Surrogate-model predictions

Crystal; Symmetry; System; Theory; Remark; (+/0) donor level above the valence band [eV]
wurtzite GaN; P63mc; Be on Ga's site next to interstitial Fe; ML-predicted HSE06; shallow levels aren't counted; 1.73